Formula  Functional  Result
orthorhombic platinum tetrafluoride (100)/orthorhombic Y₃TaO₇(110) interface  ML-r2SCAN+rVV10 with HSE06 band edges  VBO (PtF₄ − Y₃TaO₇) -0.6 eV
rhombohedral GST124(0001)/cubic potassium magnesium fluoride (100) interface  ML-r2SCAN+rVV10 with HSE06 band edges  VBO (GeSb₂Te₄ − KMgF₃) 4.5 eV
I-42d CuGaSe2(110) on Fm-3m LiCl(100), fit 2  ML-r2SCAN+rVV10 with HSE06 band edges  VBO (CuGaSe₂ − LiCl) 3.0 eV
C2221 Y3TaO7(110) on P63/mmc MoSe2(0001), fit 2  ML-r2SCAN+rVV10 with HSE06 band edges  VBO (Y₃TaO₇ − MoSe₂) -1.9 eV
Fm-3m NaBr(110) on P4/nmm PbClF(001)  ML-r2SCAN+rVV10 with HSE06 band edges  VBO (NaBr − PbClF) 0.6 eV
Pm-3m Ca3BiN(110) on P-4m2 HgCdTe2(100) [zincblende (110)]  ML-r2SCAN+rVV10 with HSE06 band edges  VBO (Ca₃BiN − HgCdTe₂) 1.0 eV
F-43m AlP(110) on Immm CsS(011)  ML-r2SCAN+rVV10 with HSE06 band edges  VBO (AlP − CsS) -1.1 eV
tetragonal copper aluminum diselenide (101)/monoclinic strontium metaniobate (010) interface  ML-r2SCAN+rVV10 with HSE06 band edges  VBO (CuAlSe₂ − SrNb₂O₆) 3.1 eV
F-43m ScAuSn(110) on C2/m SrBi2O4(100)  ML-r2SCAN+rVV10 with HSE06 band edges  VBO (ScAuSn − SrBi₂O₄) 3.2 eV
cubic LuNiSb(110)/orthorhombic perovskite yttrium scandate (001) interface  ML-r2SCAN+rVV10 with HSE06 band edges  VBO (LuNiSb − YScO₃) 3.7 eV
trigonal BaMg₂Bi₂(0001)/cubic hafnium oxide (110) interface  ML-r2SCAN+rVV10 with HSE06 band edges  VBO (BaMg₂Bi₂ − HfO₂) 4.4 eV
trigonal hafnium disulfide (0001)/cubic ceria(110) interface  ML-r2SCAN+rVV10 with HSE06 band edges  VBO (HfS₂ − CeO₂) -0.6 eV
R-3m Al4C3(0001) on Fd-3m ZnAl2O4(111)  ML-r2SCAN+rVV10 with HSE06 band edges  VBO (Al₄C₃ − ZnAl₂O₄) 2.4 eV
orthorhombic yttrium fluoride (111)/cubic SiC₂N₄(110) interface  ML-r2SCAN+rVV10 with HSE06 band edges  VBO (YF₃ − SiC₂N₄) -3.3 eV
ε-ZnO₂H₂(001)/hexagonal potassium phosphide (101̄0) interface  ML-r2SCAN+rVV10 with HSE06 band edges  VBO (ZnO₂H₂ − K₃P) -3.9 eV
I-42d CuBSe2(101) on P-6c2 BaTiSi3O9(0001)  ML-r2SCAN+rVV10 with HSE06 band edges  VBO (CuBSe₂ − BaTiSi₃O₉) 2.8 eV
tetragonal HgCdTe₂(001) [zincblende (100)]/cubic gallium nitride (110) interface  ML-r2SCAN+rVV10 with HSE06 band edges  VBO (HgCdTe₂ − GaN) 1.2 eV
I41/a CaMoO4(001) on Pm-3m BaSnO3(100), fit 2  ML-r2SCAN+rVV10 with HSE06 band edges  VBO (CaMoO₄ − BaSnO₃) -1.6 eV
hexagonal lead iodide (0001) [4H polytype]/orthorhombic Bi₂TeO₅(100) interface  ML-r2SCAN+rVV10 with HSE06 band edges  VBO (PbI₂ − Bi₂TeO₅) -0.4 eV
orthorhombic inverse perovskite Sr₃SiO(010)/cubic boron phosphide (100) interface  ML-r2SCAN+rVV10 with HSE06 band edges  VBO (Sr₃SiO − BP) 0.8 eV
P4/nmm LaCuOS(001) on Fm-3m MgS(100)  ML-r2SCAN+rVV10 with HSE06 band edges  VBO (LaCuOS − MgS) 1.5 eV
layered perovskite Ca₃Ti₂O₇(110)/α-B₆O(011̄2) interface  ML-r2SCAN+rVV10 with HSE06 band edges  VBO (Ca₃Ti₂O₇ − B₆O) -2.5 eV
cubic rubidium chloride (100)/cubic lithium bromide (100) interface  ML-r2SCAN+rVV10 with HSE06 band edges  VBO (RbCl − LiBr) -0.9 eV
P-3m1 MgO2H2(0001) on F-43m BN(110)  ML-r2SCAN+rVV10 with HSE06 band edges  VBO (MgO₂H₂ − BN) 2.0 eV
cubic strontium titanate (100)/monoclinic Zn₃Mo₂O₉(101) interface  ML-r2SCAN+rVV10 with HSE06 band edges  VBO (SrTiO₃ − Zn₃Mo₂O₉) 0.4 eV
cubic cadmium selenide (110)/tetragonal bismuth oxyselenide (101) interface  ML-r2SCAN+rVV10 with HSE06 band edges  VBO (CdSe − Bi₂O₂Se) -0.1 eV
orthorhombic lanthanum gallate (001)/C-type lutetium oxide (110) interface  ML-r2SCAN+rVV10 with HSE06 band edges  VBO (LaGaO₃ − Lu₂O₃) -0.3 eV
monoclinic titanium trisulfide (001)/cubic lithium bromide (100) interface  ML-r2SCAN+rVV10 with HSE06 band edges  VBO (TiS₃ − LiBr) 1.1 eV
orthorhombic germanium difluoride (100)/monoclinic niobium pentoxide (100) interface  ML-r2SCAN+rVV10 with HSE06 band edges  VBO (GeF₂ − Nb₂O₅) 1.7 eV
Pm-3m SrZrO3(100) on Pa-3 ZnSe2(100)  ML-r2SCAN+rVV10 with HSE06 band edges  VBO (SrZrO₃ − ZnSe₂) -1.3 eV
Fm-3m ZrO2(111) on I-42m Cu2ZnGeSe4(101)  ML-r2SCAN+rVV10 with HSE06 band edges  VBO (ZrO₂ − Cu₂ZnGeSe₄) -3.0 eV
cubic ScNiSb(100)/cubic calcium oxide (100) interface  ML-r2SCAN+rVV10 with HSE06 band edges  VBO (ScNiSb − CaO) 3.1 eV